Values estimated by a neural network for real and hypothetical materials (not first-principles results):

We ran ML-r²SCAN on YCo$_{2}$B$_{6}$ (Immm) and found that its predicted band gap is 0.0 eV.
We ran ML-r²SCAN on MoRh$_{3}$Al$_{2}$ (P4/mmm) and found that its phonon-limited resistivity at 300 K is 9 μΩ cm.
We ran ML-r²SCAN on Sn$_{3}$CoGa$_{2}$ (P4/mmm) and found that its shear modulus is 20 GPa.
When a (001)-oriented surface of Mg$_{5}$S$_{2}$(VS$_{4}$)$_{2}$ (P$\bar{1}$) (from the bulk band edges) is calculated with ML-r²SCAN, the ionization energy is 6.2 eV.